Learned estimates of DFT results (not simulated directly).

ML-r²SCAN+rVV10 predicts that a-Si₃C (2.008 g/cm3) (remark: a learned potential made the glass) has a Young's modulus of 95 GPa.

ML-r²SCAN, quasi-harmonic to first order gives FeCo₃ (space group Pm-3m) a mean linear thermal expansion at 300 K by r2SCAN of 10.9 10⁻⁶/K.

ML-DFT-r2SCAN predicts that Pt2CuGe (space group Fmmm) has a phonon-limited resistivity at 300 K of 17.6 μΩ cm.

ML-r²SCAN+U gives Y₂CoPtO₆ (space group P-4) a predicted band gap of 2.13 eV.

ML-DFT-r2SCAN gives amorphous Y64Zr30Si6 oxide (remark: a learned potential made the glass) a static dielectric constant of 19.3.

ML-PBEsol+U gives Cu₃RhO₆ (space group R3) a static dielectric constant of 39.6.

ML-DFT-HSE06 predicts that amorphous aluminum tantalum oxynitride (Al₀.₈Ta₀.₂O₀.₉₂₂N₀.₅₁₉) (remark: a learned potential made the glass) has a predicted gap with tail states of 3.69 eV.

ML-r²SCAN+rVV10 gives CoS in bilayer form (remark: this method failed a lab check) a work of separation of 0.412 J/m².

ML-DFT-r2SCAN gives amorphous Si51Mg49 oxynitride with 69% N (remark: a learned potential made the glass) a static dielectric constant of 9.9.

ML-r²SCAN+rVV10 predicts that AsSe₂ (space group P2₁/c) (temperature: 300) has a mean lattice thermal conductivity with one isotope of each element at 300 K by the Boltzmann equation in r2SCAN of 0.87 W/(m K).

ML-r²SCAN+rVV10 with HSE06 band edges gives C2221 BaNb2O6(021) on C2/m Ga2O3(100) a valence offset (film less substrate) of -0.22 eV.

ML-r²SCAN+rVV10 gives Ba₂Sr₃Sb₄ (space group P2₁/c) a hole mass of 0.83 m_e.

ML-DFT-r2SCAN gives the (110) surface of BeTa2N4 (space group Fd-3m) (from the bulk band edges) an ionization energy of 4.89 eV.

ML-r²SCAN+rVV10 predicts that a-Se₀.₅₈B₀.₂₃Ge₀.₁Te₀.₀₉ (remark: a learned potential made the glass) has a formation energy of -0.23 eV/atom.

ML-DFT (LDA) predicts that the (101) surface of Sc₂CoNiOsSi (space group P2₁/m) has a work function of 3.65 eV.

ML-r²SCAN+rVV10 predicts that a-In₀.₆₂Zn₀.₃₁Ge₀.₀₇Ox (remark: a learned potential made the glass) has a density of 6.41 g/cm³.